Surrogate-model predictions for real and hypothetical materials (not first-principles results)

- TlPO4·H2O in P-1, (001)-oriented surface: ML-RPBE RPBE-calculated hydrogen adsorption energy ΔE_H* -0.70 eV
- Ba2Au3InBi4 in P-4m2, (113) surface: ML-RPBE RPBE-calculated hydrogen adsorption energy ΔE_H* 0.16 eV